Task: estimate the ML-r2SCAN with hybrid band edges result for amorphous Ti0.7Y0.3O1.85 on InSb (remark: a learned potential made the glass; this method failed a lab check).
Answer: conduction band lineup (Ti$_{0.7}$Y$_{0.3}$O$_{1.85}$ measured from InSb) 2.1 eV

Q: What does ML-r2SCAN with hybrid band edges give for Si covered by a-Lu$_{0.7}$Sn$_{0.3}$O$_{1.65}$ (remark: a learned potential made the glass; this method failed a lab check)?
A: The conduction band lineup (Lu$_{0.7}$Sn$_{0.3}$O$_{1.65}$ measured from Si) is 0.5 eV.

Q: What does ML-r2SCAN with hybrid band edges give for Si covered by a-CaSiO$_{3}$ (remark: a learned potential made the glass; this method failed a lab check)?
A: The conduction band lineup (CaSiO$_{3}$ measured from Si) is 2.1 eV.

Task: estimate the ML-r2SCAN with hybrid band edges result for 4H-SiC covered by a-Er$_{0.7}$Al$_{0.3}$O$_{0.91}$N$_{0.39}$ (remark: a learned potential made the glass; this method failed a lab check; 4f levels left out).
Answer: conduction band lineup (Er$_{0.7}$Al$_{0.3}$O$_{0.91}$N$_{0.39}$ measured from 4H-SiC) 0.0 eV

Task: estimate the ML-r2SCAN with hybrid band edges result for 4H-SiC covered by a-Tb$_{0.7}$Sr$_{0.3}$O$_{0.98}$N$_{0.25}$ (remark: a learned potential made the glass; this method failed a lab check; 4f levels left out).
Answer: conduction band lineup (Tb$_{0.7}$Sr$_{0.3}$O$_{0.98}$N$_{0.25}$ measured from 4H-SiC) -0.3 eV

Q: What does ML-r2SCAN with hybrid band edges give for Si$_{3}$Ge covered by a-Si$_{0.7}$Al$_{0.3}$O$_{1.85}$ (remark: a learned potential made the glass; this method failed a lab check)?
A: The conduction band lineup (Si$_{0.7}$Al$_{0.3}$O$_{1.85}$ measured from Si$_{3}$Ge) is 3.1 eV.

Q: What does ML-r2SCAN with hybrid band edges give for Ge covered by a-Ta$_{0.6}$Sc$_{0.4}$O$_{2.1}$ (remark: a learned potential made the glass; this method failed a lab check)?
A: The conduction band lineup (Ta$_{0.6}$Sc$_{0.4}$O$_{2.1}$ measured from Ge) is 2.1 eV.

Q: What does ML-r2SCAN with hybrid band edges give for single-layer MoSe$_{2}$ covered by a-Hf$_{0.8}$Sm$_{0.2}$O$_{1.9}$ (remark: a learned potential made the glass; this method failed a lab check; 4f levels left out)?
A: The conduction band lineup (Hf$_{0.8}$Sm$_{0.2}$O$_{1.9}$ measured from MoSe$_{2}$) is 2.2 eV.

Q: What does ML-r2SCAN with hybrid band edges give for 4H-SiC covered by a-Hf$_{0.5}$P$_{0.5}$O$_{1.37}$N$_{0.59}$ (remark: a learned potential made the glass; this method failed a lab check)?
A: The conduction band lineup (Hf$_{0.5}$P$_{0.5}$O$_{1.37}$N$_{0.59}$ measured from 4H-SiC) is 1.8 eV.

Task: estimate the ML-r2SCAN with hybrid band edges result for SiGe covered by a-Y$_{0.6}$Ge$_{0.4}$O$_{1.7}$ (remark: a learned potential made the glass; this method failed a lab check).
Answer: conduction band lineup (Y$_{0.6}$Ge$_{0.4}$O$_{1.7}$ measured from SiGe) 1.6 eV

Q: What does ML-r2SCAN with hybrid band edges give for SiGe covered by a-Zr$_{0.6}$Sn$_{0.4}$O$_{2}$ (remark: a learned potential made the glass; this method failed a lab check)?
A: The conduction band lineup (Zr$_{0.6}$Sn$_{0.4}$O$_{2}$ measured from SiGe) is 0.5 eV.

Q: What does ML-r2SCAN with hybrid band edges give for single-layer WS$_{2}$ covered by a-Zr$_{0.7}$P$_{0.3}$O$_{1.31}$N$_{0.56}$ (remark: a learned potential made the glass; this method failed a lab check)?
A: The conduction band lineup (Zr$_{0.7}$P$_{0.3}$O$_{1.31}$N$_{0.56}$ measured from WS$_{2}$) is 1.2 eV.

Task: estimate the ML-r2SCAN with hybrid band edges result for amorphous Zr0.8Hf0.2O1.71N0.19 on GaSb (remark: a learned potential made the glass; this method failed a lab check).
Answer: conduction band lineup (Zr$_{0.8}$Hf$_{0.2}$O$_{1.71}$N$_{0.19}$ measured from GaSb) 1.6 eV

Q: What does ML-r2SCAN with hybrid band edges give for amorphous Lu2O3 on InGaAs2 (remark: a learned potential made the glass; this method failed a lab check)?
A: The conduction band lineup (Lu$_{2}$O$_{3}$ measured from InGaAs$_{2}$) is 2.5 eV.

Q: What does ML-r2SCAN with hybrid band edges give for amorphous Ca2Tm2O5 on 4H-SiC (remark: a learned potential made the glass; this method failed a lab check; 4f levels left out)?
A: The conduction band lineup (Ca$_{2}$Tm$_{2}$O$_{5}$ measured from 4H-SiC) is -0.3 eV.

Task: estimate the ML-r2SCAN with hybrid band edges result for GaN covered by a-B$_{0.5}$Mg$_{0.5}$O$_{1.71}$N$_{0.19}$ (remark: a learned potential made the glass; this method failed a lab check).
Answer: conduction band lineup (B$_{0.5}$Mg$_{0.5}$O$_{1.71}$N$_{0.19}$ measured from GaN) 3.0 eV